Rough figures, taken from calculations and perturbed at random

formula & case & functional & (3+/2+) charge transition level above the VBM [eV] \\
\hline
alpha-Al2O3 & nearest-neighbor N_O–Cu_i pair & approximate HSE06 & 0.52 \\